Calculated results with some random noise added

{"compound": "rutile germanium(IV) oxide", "system": "migration of the Ga interstitial, +3 charge state", "method": "approximate r²SCAN", "migration barrier along [0 0 1] [eV]": 0.24}
{"compound": "ordered ferroelectric Hf0.5Zr0.5O2", "system": "migration of the Br interstitial, -1 charge state", "method": "approximate HSE06", "remark": "In r2SCAN a form with the displaced host atom further from the guest, or the host further rearranged, lies up to 0.6 eV below the lowest compact form", "migration barrier along [1 0 0] [eV]": 0.41}